The following values are all machine-learning estimates of the named functional's results, rather than calculations or measurements. Some random noise has been added.

System: an interface between Sc3Si5 and Si(001) containing a single Zr interstitial (remark: an idealized interface); functional: ML-DFT (r2SCAN); best-site segregation energy: -1.24 eV.
For an interstitial C atom added to the AlV complex in diamond-cubic Ge (Fd-3m) (remark: all defects neutral), the incremental interstitial binding energy at the ML-hybrid DFT (HSE06) level of theory is 4.7 eV.
With exchange and correlation described by ML-DFT (r2SCAN), the interfacial work of separation for the Ag(111)/orthorhombic perovskite-type LaGaO3(010) interface after the addition of F at an areal density of 4.4 nm^-2 (remark: not checked against measurements) is 1.3 J/m².
Here the trap binding energy (last interstitial only, all species neutral, positive if trapped) for the complex formed when the H_i defect joins a single N4V defect in Ge (germanium) is given by ML-hybrid DFT (HSE06) as 2.0 eV.
Next is an Al–F defect pair (Al_i–F_i) in ZnTe (zinc telluride), where ML-hybrid DFT (HSE06) puts the E_b (positive means attraction) for neutral pair from neutral constituents at 2.9 eV.
Turning to Na(110)/TaN-ended TaN(0001) (ε-TaN type) with F at 6.4 atoms per nm² between film and substrate (remark: not checked against measurements), the ML-DFT (r2SCAN) relaxed adhesion energy (work per area to split the interface, minimized over which surface keeps the impurity) amounts to 1.1 J/m².
When Pt on Ge's site next to Se on Ge's site in diamond-cubic Ge (Fd-3m) is treated with ML-hybrid DFT (HSE06), the binding energy Eb (> 0 is attractive) for neutral defects is 1.71 eV.
When Ca on Si's site next to interstitial Nb in diamond cubic Si (Fd-3m) is treated with ML-hybrid DFT (HSE06), the complex binding energy for neutral pair from neutral constituents (isolated defects minus complex) is 2.5 eV.
Note on one W atom adsorbed on the sheet and a single Sb atom replacing Te in adjacent positions in the MoTe2 monolayer lattice (remark: all defects neutral): defect-defect binding energy with ML-hybrid DFT (HSE06) is about 1.5 eV.
For ruthenium at an interstitial site paired with vanadium at an interstitial site in zinc-blende Si0.5Ge0.5 (an ordered alloy), we find the ML-hybrid DFT (HSE06) pairing energy (positive means attraction) for neutral pair from neutral constituents to be about 0.8 eV.
